Surrogate-model predictions

ML-r2SCAN+rVV10 gives P42/mnm CoGa3(100) on P63/mmc WSe2(0001) (remark: this method failed a lab check: work of separation) a work of separation of 0.68 J/m².

ML-r2SCAN+rVV10 gives a hexagonal Ti(0001)/monoclinic ScNbO4(110) stack (remark: this method failed a lab check: work of separation) a work of separation of 2.77 J/m².

ML-r2SCAN+rVV10 gives a tetragonal CuAl2(110)/L12 Ni3Si(100) stack a work of separation of 4.73 J/m².

ML-r2SCAN+rVV10 predicts that a fcc Pt(100)/C40 TaGe2(10-10) stack has a work of separation of 4.36 J/m².

ML-r2SCAN+rVV10 gives Fm-3m Cu(110) on P6/mmm ZrB2(0001) a work of separation of 3.82 J/m².

ML-r2SCAN+rVV10 gives a cubic ScAs(100)/tetragonal ZnSiAs2(100) stack (remark: this method failed a lab check: work of separation) a work of separation of 0.56 J/m².

ML-r2SCAN+rVV10 predicts that a rhombohedral LaCuO3(01-12)/orthorhombic SrRuO3(010) stack has a work of separation of 3.52 J/m².

ML-r2SCAN+rVV10 predicts that P63/mmc Ru2B3(10-10) on I-42d CuGaSe2(101) (remark: this method failed a lab check: work of separation) has a work of separation of 1.98 J/m².

ML-r2SCAN+rVV10 predicts that a β-Mo2N(100)/tetragonal CuAu(110) stack has a work of separation of 2.88 J/m².

ML-r2SCAN+rVV10 gives a cubic FeNi3(110)/rhombohedral GeTe(11-20) stack (remark: this method failed a lab check: work of separation) a work of separation of 2.63 J/m².

ML-r2SCAN+rVV10 predicts that a bcc Li(110)/L-Mg2NF(001) stack (remark: this method failed a lab check: work of separation) has a work of separation of 0.94 J/m².

ML-r2SCAN+rVV10 gives a cubic Pd3Sn(100)/cubic Si(110) stack (remark: this method failed a lab check: work of separation) a work of separation of 3.93 J/m².

ML-r2SCAN+rVV10 gives a rhombohedral As(0001)/L12 NbIr3(111) stack a work of separation of 2.18 J/m².

ML-r2SCAN+rVV10 predicts that a hexagonal ZrNi3(10-10)/tetragonal La2O2Te(102) stack (remark: this method failed a lab check: work of separation) has a work of separation of 1.67 J/m².

ML-r2SCAN+rVV10 gives Fm-3m SrSe(100) on Fm-3m PbS(100) a work of separation of 0.9 J/m².

ML-r2SCAN+rVV10 predicts that a B20 PdGa(100)/cubic Nb3Al2C(100) stack has a work of separation of 3.23 J/m².

ML-r2SCAN+rVV10 gives a tetragonal TiAl(001)/MAX-phase Ti2GaN(10-10) stack a work of separation of 2.73 J/m².

ML-r2SCAN+rVV10 gives a tetragonal TiAlN2(001) [rock salt (100)]/trigonal BaZnO2(01-12) stack (remark: this method failed a lab check: work of separation) a work of separation of 2.01 J/m².

ML-r2SCAN+rVV10 gives a tetragonal AgAlSe2(110)/tetragonal AgInS2(110) stack a work of separation of 1.05 J/m².

ML-r2SCAN+rVV10 predicts that a trigonal Rb2PtC2(10-10)/tetragonal BaO2(001) stack has a work of separation of 0.3 J/m².

ML-r2SCAN+rVV10 predicts that a MoSi2-type OsAl2(001)/tetragonal BaS3(001) stack has a work of separation of 1.76 J/m².

ML-r2SCAN+rVV10 gives TiN(001) in contact with Ga2O3(100) (β-gallia type) (remark: this method failed a lab check: a work of adhesion's change between two substrates) a work of separation of 0.79 J/m².

ML-r2SCAN+rVV10 gives a tetragonal Ti2N(110)/rhombohedral CaPtF6(01-12) stack (remark: this method failed a lab check: work of separation) a work of separation of 5.78 J/m².

ML-r2SCAN+rVV10 gives an orthorhombic PtSi(100)/cubic TiN(100) stack a work of separation of 2.07 J/m².

ML-r2SCAN+rVV10 predicts that Al(001) in contact with orthorhombic perovskite-type YAlO3(001) (remark: this method failed a lab check: a work of adhesion's change between two substrates) has a work of separation of 1.45 J/m².

ML-r2SCAN+rVV10 predicts that Sc(0001) in contact with wolframite-type InTaO4(−111) (remark: this method failed a lab check: a work of adhesion's change between two substrates) has a work of separation of 3.7 J/m².

ML-r2SCAN+rVV10 gives a hexagonal WC(10-10)/cubic CuCl(110) stack (remark: this method failed a lab check: work of separation) a work of separation of 1.33 J/m².

ML-r2SCAN+rVV10 predicts that a hexagonal MnBi(10-10)/rhombohedral Bi(01-12) stack has a work of separation of 0.78 J/m².

ML-r2SCAN+rVV10 predicts that Pt(111) in contact with Ta-terminated TaN(10−11) (tungsten carbide type) (remark: this method has passed no lab check, and failed one on pairs that react) has a work of separation of 5.31 J/m².

ML-r2SCAN+rVV10 gives a trigonal HfTe2(0001)/rhombohedral ScAlCO(01-12) stack (remark: this method failed a lab check: work of separation) a work of separation of 0.51 J/m².

ML-r2SCAN+rVV10 gives Pm-3m Ti3AlN(100) on Pm-3m Cu3Au(110) a work of separation of 3.08 J/m².

ML-r2SCAN+rVV10 gives a hexagonal Al5C3N(0001)/cubic K2O(111) stack a work of separation of 0.37 J/m².